{"compound": "CaVO₃", "space_group": "Pnma", "system": "neutral vanadium-site vacancy, V-rich", "method": "ML-r2SCAN+U", "defect formation enthalpy ΔHf [eV]": 5.4}
{"compound": "CsFe2P4", "space_group": "Fddd", "system": "neutral Cs vacancy, Cs-rich", "method": "ML-r2SCAN+rVV10", "defect formation enthalpy ΔHf [eV]": 2.4}
{"compound": "VAs2", "space_group": "C2/m", "system": "neutral V vacancy, V-rich", "method": "ML-r2SCAN", "defect formation enthalpy ΔHf [eV]": 3.7}
{"compound": "CoAl₅Te₃O₁₈", "space_group": "P1̄", "system": "neutral Te-site vacancy, Te-rich", "method": "ML-r2SCAN", "defect formation enthalpy ΔHf [eV]": 10.4}